Properties predicted by machine learning for known or invented materials:

ML-DFT (r2SCAN) predicts that the (101) surface of Ba3Ge2B6O16 in P-1 has an occupied surface-state energy referenced to the valence band top of 0.348 eV.